Surrogate-model predictions

estimated r2SCAN+rVV10 predicts that PtSe2(0001)/NbC(100) has a work of separation (WoS) of 0.94 J/m².
estimated r2SCAN+rVV10 gives Zn(0001)/Sc2Te3(001) (remark: this method failed a lab check: work of separation) a work of separation (WoS) of 0.51 J/m².
estimated r2SCAN+rVV10 predicts that HoTl(111)/SiS2(100) (remark: this method failed a lab check: work of separation) has a work of separation (WoS) of 1.84 J/m².
estimated r2SCAN+rVV10 predicts that Cmcm TaB(010) on P-3m1 Ni2In3(0001) has a work of separation (WoS) of 3.55 J/m².
estimated r2SCAN+rVV10 predicts that HfMo2(100)/Ba3SnO(100) has a work of separation (WoS) of 2.5 J/m².
estimated r2SCAN+rVV10 predicts that TaMoN(001)/Ba2CaWO6(001) (remark: this method failed a lab check: work of separation) has a work of separation (WoS) of 1.97 J/m².
estimated r2SCAN+rVV10 predicts that Fm-3m TaC(100) on P3121 BeF2(01-11) (remark: this method failed a lab check: work of separation) has a work of separation (WoS) of 1.3 J/m².
estimated r2SCAN+rVV10 predicts that I-42m Cu2ZnGeSe4(001) on C2/c Ba2ZnO3(001) has a work of separation (WoS) of 0.77 J/m².
estimated r2SCAN+rVV10 gives ZnTe(100)/cubic CuI(110) a work of separation (WoS) of 0.2 J/m².
estimated r2SCAN+rVV10 gives TiRu(111)/LaPt2(111) a work of separation (WoS) of 3.37 J/m².
estimated r2SCAN+rVV10 predicts that W2C(101)/LiAlSi(110) (remark: this method failed a lab check: work of separation) has a work of separation (WoS) of 3.09 J/m².
estimated r2SCAN+rVV10 predicts that HoTl(110)/Ba3SnO(100) has a work of separation (WoS) of 1.42 J/m².
estimated r2SCAN+rVV10 predicts that Fm-3m Rh(111) on P4/mcc NbTe4(111) has a work of separation (WoS) of 2.44 J/m².
estimated r2SCAN+rVV10 gives Ni(111)/YPd3(111) a work of separation (WoS) of 3.39 J/m².
estimated r2SCAN+rVV10 predicts that Pm-3m MgPd(110) on P63/mmc CuScO2(10-10) (remark: this method failed a lab check: work of separation) has a work of separation (WoS) of 1.29 J/m².
estimated r2SCAN+rVV10 gives Nb5B6(010)/Mg2Ge(111) (remark: this method failed a lab check: work of separation) a work of separation (WoS) of 2.3 J/m².
estimated r2SCAN+rVV10 predicts that Sc(0001)/Mo-terminated MoB2(0001) (remark: this method has passed no lab check, and failed one on pairs that react) has an interfacial cleavage energy of 3.68 J/m².
estimated r2SCAN+rVV10 gives P4/nmm LaOBr(001) on I-42d AgAlS2(101) a work of separation (WoS) of 0.23 J/m².
estimated r2SCAN+rVV10 gives I4/mcm Ir3Si(001) on Pm-3m HoHg(100) a work of separation (WoS) of 4.7 J/m².
estimated r2SCAN+rVV10 predicts that Pm-3m VIr3(110) on Cmc21 Si2N2O(100) (remark: this method failed a lab check: work of separation) has a work of separation (WoS) of 3.35 J/m².
estimated r2SCAN+rVV10 predicts that KErS2(10-14)/CdSnP2(110) has a work of separation (WoS) of 0.55 J/m².
estimated r2SCAN+rVV10 predicts that Ce(001)/Ta2O5(110) (remark: this method failed a lab check: a work of adhesion's change between two substrates) has an interfacial cleavage energy of 2.3 J/m².
estimated r2SCAN+rVV10 predicts that PdGe(101)/Mo3Si(100) has a work of separation (WoS) of 3.51 J/m².
estimated r2SCAN+rVV10 gives Pm-3m FeCo(110) on P63/mmc Nb2GaC(0001) a work of separation (WoS) of 5.11 J/m².
estimated r2SCAN+rVV10 gives Pb(111)/O-terminated PtCoO2(01−11) (remark: this method has passed no lab check, and failed one on pairs that react) an interfacial cleavage energy of 1.65 J/m².
estimated r2SCAN+rVV10 predicts that ScAl3(110)/PdCoO2(01-15) has a work of separation (WoS) of 3.64 J/m².
estimated r2SCAN+rVV10 predicts that CoSn(10-10)/CaGeN2(100) (remark: this method failed a lab check: work of separation) has a work of separation (WoS) of 2.24 J/m².
estimated r2SCAN+rVV10 gives P21/m TaS3(10-2) on I4/mmm Pt2Si(112) a work of separation (WoS) of 0.74 J/m².
estimated r2SCAN+rVV10 gives hexagonal La(0001)/TaGe2(0001) a work of separation (WoS) of 2.81 J/m².
estimated r2SCAN+rVV10 gives Ir(100)/Rb2Te(111) (remark: this method failed a lab check: work of separation) a work of separation (WoS) of 1.23 J/m².
estimated r2SCAN+rVV10 predicts that Cu(111)/KInTe2(100) (remark: this method failed a lab check: work of separation) has a work of separation (WoS) of 0.8 J/m².
estimated r2SCAN+rVV10 gives NbIr3(110)/GaAs(110) (remark: this method failed a lab check: work of separation) a work of separation (WoS) of 3.37 J/m².